# Estimates from a network trained on simulations for materials that may not exist (not simulated directly)

At the ML model of a dielectric-dependent hybrid + spin-orbit coupling level, BaHf0.75Ti0.25O3/Ba0.5Pb0.5Zr0.75Ge0.25O3 on a (001) SrTiO3 substrate (remark: this method failed a lab check) shows a valence band offset E_v(BaHf0.75Ti0.25O3) − E_v(Ba0.5Pb0.5Zr0.75Ge0.25O3) of -0.89 eV.